Predictions of a model fitted to DFT for known or invented materials (not first-principles results).

At the ML-r2SCAN+rVV10 level, 1L PbI$_{2}$/TaC(100) shows an unrelaxed W$_{sep}$ of 0.4 J m⁻².
At the ML-r2SCAN+rVV10 level, 1L SnSe/CoSi$_{2}$(110) shows an unrelaxed W$_{sep}$ of 1.6 J m⁻².
According to ML-r2SCAN+rVV10, 1L PtS$_{2}$/Nb$_{2}$CS$_{2}$ has an unrelaxed W$_{sep}$ of 0.3 J m⁻².
According to ML-r2SCAN+rVV10, 1L ZrSe$_{3}$/Au(100) has an unrelaxed W$_{sep}$ of 1.0 J m⁻².
At the ML-r2SCAN+rVV10 level, monolayer Bi2Te3 on Ru(10-10) shows an unrelaxed W$_{sep}$ of 3.3 J m⁻².
At the ML-r2SCAN+rVV10 level, monolayer PdS2 on PdTe2 shows an unrelaxed W$_{sep}$ of 0.3 J m⁻².
According to ML-r2SCAN+rVV10, 1L ZrS$_{3}$/TiS$_{2}$ has an unrelaxed W$_{sep}$ of 0.3 J m⁻².
According to ML-r2SCAN+rVV10, monolayer PtS2 on WSi2(110) has an unrelaxed W$_{sep}$ of 1.4 J m⁻².
According to ML-r2SCAN+rVV10, 1L SnS/Pd(100) has an unrelaxed W$_{sep}$ of 2.5 J m⁻².
According to ML-r2SCAN+rVV10, monolayer PtS2 on Ta(100) has an unrelaxed W$_{sep}$ of 6.5 J m⁻².
At the ML-r2SCAN+rVV10 level, 1L PtSe$_{2}$/Cd(10$\bar{1}$0) shows an unrelaxed W$_{sep}$ of 0.5 J m⁻².
According to ML-r2SCAN+rVV10, 1L GaS/Rh(111) has an unrelaxed W$_{sep}$ of 1.2 J m⁻².
According to ML-r2SCAN+rVV10, 1L WSSe (S side down)/ZrSiS has an unrelaxed W$_{sep}$ of 0.3 J m⁻².
At the ML-r2SCAN+rVV10 level, 1L GaS/Cu(110) shows an unrelaxed W$_{sep}$ of 0.8 J m⁻².
At the ML-r2SCAN+rVV10 level, 1L PtTe$_{2}$/VN(100) shows an unrelaxed W$_{sep}$ of 0.7 J m⁻².
At the ML-r2SCAN+rVV10 level, monolayer PdS2 on Zn(10-10) shows an unrelaxed W$_{sep}$ of 0.4 J m⁻².
According to ML-r2SCAN+rVV10, monolayer Sb2Te3 on IrO2(110) has an unrelaxed W$_{sep}$ of 1.4 J m⁻².
According to ML-r2SCAN+rVV10, 1L TiS$_{3}$/Cu(110) has an unrelaxed W$_{sep}$ of 1.5 J m⁻².
According to ML-r2SCAN+rVV10, monolayer MoTe2 on Ti3C2Cl2 has an unrelaxed W$_{sep}$ of 0.3 J m⁻².
According to ML-r2SCAN+rVV10, 1L phosphorene/RuO$_{2}$(110) has an unrelaxed W$_{sep}$ of 2.1 J m⁻².
According to ML-r2SCAN+rVV10, 1L h-BN/TaC(100) has an unrelaxed W$_{sep}$ of 0.4 J m⁻².
At the ML-r2SCAN+rVV10 level, 1L ZrNCl/Cd(10$\bar{1}$0) shows an unrelaxed W$_{sep}$ of 0.3 J m⁻².
According to ML-r2SCAN+rVV10, 1L WSi$_{2}$N$_{4}$/Sb(01$\bar{1}$2) has an unrelaxed W$_{sep}$ of 0.3 J m⁻².
According to ML-r2SCAN+rVV10, 1L WSSe (Se side down)/Ni(100) has an unrelaxed W$_{sep}$ of 1.3 J m⁻².